MgGeTe2 in R-3m, Sm on Ge's site by ML-r2SCAN+rVV10 with HSE06 band edges (remark: further charges may be stable; 4f levels left out) → transition level above valence band (+1/0) 0.58 eV
HfV₂O₇ (hafnium pyrovanadate) in Pa-3, no. 205, Cr_Hf by ML-r2SCAN with HSE06 band edges (remark: further charges may be stable) → transition level above valence band (+1/0) 1.43 eV